According to ML-r2SCAN, orthorhombic Ga2TaCsO6 in Pmn21, No. 31 has an effective mass (holes) of 6.4 m0.
At the ML-r2SCAN+rVV10 level, the orthorhombic Ba5Sb4(001)/cubic Cu3Au(100) interface (remark: this method failed a lab check) shows a work of separation (WoS) of 1.38 J m⁻².
According to ML-r2SCAN, averaged at 300 K, over all directions, δ-AlLiO2 has an average hole effective mass of 1.81 m0.
At the ML-r2SCAN+rVV10 level, monoclinic Hg2Te2O7 in C2/c, No. 15 shows a me* of 0.77 m0.